Please note that all values here are machine-learned estimates of the indicated method's results, not actual calculations or measurements. Some random noise has been added.

According to surrogate r2SCAN, the relaxed work of adhesion for the In(101)-on-wurtzite-type ZnO(10-10) interface carrying 1.08 ML of O (remark: not checked against measurements) equals about 1.2 J/m2.
If surrogate r2SCAN+rVV10 is used for Pt(001) bonded to LiTaO3(10-10) (lithium niobate structure) with O at 7.1 atoms per nm² in between (remark: this method failed a lab check: a work of adhesion's change between two substrates), the resulting relaxed separation work (lower of the values for leaving the impurity on the film or on the substrate) is 1.1 J/m².
For an overlayer of Pb(001) on TiO2-ended cubic perovskite-type SrTiO3(001) with Zr at a dose of 8.2e14 cm^-2 at the buried interface (remark: not checked against measurements), the relaxed separation work (lower of the values for leaving the impurity on the film or on the substrate) expected from surrogate r2SCAN is 2.1 J/m2.
Property: film-substrate work of separation (including relaxation, with the impurity remaining on the surface where it is more stable); system: the Pd(001)/ZrO2(101) (tetragonal zirconia structure) junction incorporating an amount of H equivalent to 0.58 ML (remark: this method failed a lab check: a work of adhesion's change between two substrates); surrogate r2SCAN+rVV10 value: 1.18 J/m2.
Here the work of separation (relaxed, with the impurity staying on whichever surface gives the lower energy) for an overlayer of TiN(001) on Nb2O5(111) (B-type pentoxide structure) with 9.9 atoms/nm² of F at the buried interface (remark: not checked against measurements) is given by surrogate r2SCAN as about 0.3 J/m2.
For a system consisting of O-ended PtCoO2(0001) (delafossite structure) coated with Tl(0001), with 5.6 atoms/nm² of O at the boundary (remark: not checked against measurements), the surrogate r2SCAN work of adhesion (energy per area to part the interface into relaxed surfaces, leaving the impurity where the energy is lower) is about 1.25 J/m2.
The surrogate r2SCAN prediction for the relaxed separation energy per unit area of a film of Pd(001) on wolframite-type InTaO4(-111) with 1/4 ML of Mg at the interface (remark: not checked against measurements) is 1.24 J/m².
According to surrogate r2SCAN+rVV10, the relaxed film-substrate work of separation for Pb-ended PbTiO3(100) (tetragonal perovskite structure) coated with Cr(110), with 10.2 atoms of N per square nanometre at the boundary (remark: this method failed a lab check: a work of adhesion's change between two substrates) equals 0.89 J/m2.
Based on surrogate r2SCAN, the relaxed work of separation (cost per unit area of detaching the film, with the impurity on the more favourable face) for CuPd(110) deposited over Ti impurities at 1.2e15 cm⁻² on bixbyite-type In2O3(110) (remark: not checked against measurements) is estimated at 3.0 J/m².
The predicted relaxed work of adhesion for an overlayer of Ni(111) on rutile-type SnO2(110) with a sheet density of 5.8e14 Al atoms per cm² at the buried interface (remark: not checked against measurements), using surrogate r2SCAN, is 2.06 J/m2.
The surrogate r2SCAN+rVV10 number for the interfacial work of separation of the Cu(111)/B-ended MgB2(10-14) (aluminium diboride structure) interface with 11.7 atoms/nm² of Cl (remark: this method has passed no lab check, and failed one on pairs that react) is about 0.3 J/m².
According to surrogate r2SCAN, the separation energy per unit area (after relaxation, impurity kept on the side that minimizes the energy) for RuAl(110) on MoB2(10-14) (rhombohedral MoB2 structure) with 8.6 Mg atoms per square nanometre between them (remark: not checked against measurements) equals about 2.22 J/m².
Result for Al-ended AlB2(0001) (aluminium diboride structure) covered first with P at 0.57 monolayer coverage and then with In(101) (remark: not checked against measurements), surrogate r2SCAN level, relaxed adhesion energy (work per area to split the interface, minimized over which surface keeps the impurity): about 0.35 J/m².
Within surrogate r2SCAN+rVV10, the work of separation (relaxed, with the impurity staying on whichever surface gives the lower energy) for Pt(001) deposited over O at an areal density of 4.0 nm^-2 on matlockite-type BiOCl(001) (remark: this method failed a lab check: a work of adhesion's change between two substrates) comes to 0.6 J/m².
